Surrogate-model predictions

Formula & Functional & Remark & Ideal work of separation (W$_{sep}$) [J/m^2] \\
\hline
PdCoO$_2$(01-12) (R-3m)/tungsten carbide (10-11) (P-6m2) & ML-r²SCAN+rVV10 & - & 3.19 \\
tantalum nitride (11-20) (P-6m2)/boron(11-20) (R-3m) & ML-r²SCAN+rVV10 & this method failed a lab check: work of separation & 3.39 \\
CoPt(100) (P4/mmm)/boron arsenate (100) (I-4) & ML-r²SCAN+rVV10 & this method failed a lab check: work of separation & 1.86 \\
diiridium phosphide (100) (Fm-3m)/SrHg(110) (Pm-3m) & ML-r²SCAN+rVV10 & - & 2.84 \\
palladium monotelluride (10-10) (P6$_3$/mmc)/Ba$_2$ZnSb$_2$(010) (Ibam) & ML-r²SCAN+rVV10 & this method failed a lab check: work of separation & 0.71 \\
P63/mmc PtSn(10-11) on Fm-3m Li3Sb(111) & ML-r²SCAN+rVV10 & this method failed a lab check: work of separation & 1.67 \\
silver(110) (Fm-3m)/Pt$_3$Si(10-1) (C2/m) & ML-r²SCAN+rVV10 & - & 2.57 \\
calcium(100) (Fm-3m)/neodymium monoselenide (100) (Fm-3m) & ML-r²SCAN+rVV10 & - & 0.78 \\